Estimates for ideal, clean interfaces

Compound  Theory  Remark  Work of separation [J/m²]
fcc Co (100) on a Cr5B3 (101) substrate  ML-r2SCAN+rVV10  -  5.5
Fm-3m MnSe(100) on P21/c LaTaO4(100)  ML-r2SCAN+rVV10  -  1.03
Fm-3m Ag(111) on I-42d AgGaTe2(101)  ML-r2SCAN+rVV10  this method failed a lab check: work of separation  1
ZrS2 (0001) on a NaRhO2 (0001) substrate  ML-r2SCAN+rVV10  -  0.94